Estimates, from a fitted model

Each compound, then its ML-estimated thermal conductivity κ [W/(cm K)]
BiCoCd 0.081
MgY4Ba3SiS12 0.0102
Rh6ZrAs4 0.0483
NaAgSe 0.0078
Sc0.9Yb0.1NdO3 0.0298
K4MnCl6 (potassium hexachloromanganate(II)) 0.0135
NiLuO 0.169
CsNiBi 0.0106
ordered Ba0.5Ca1.5Ge 0.0118
CaAg7PS7 0.00261
CsBiSeO 0.0060
Cd0.79Sr0.21F2 0.0155
Al1.8Y0.2O3 (Ia-3) 0.078
Mo0.95Ti0.05 1.07
PdV2Se6 0.0467
K0.4Cs0.6Cl 0.0106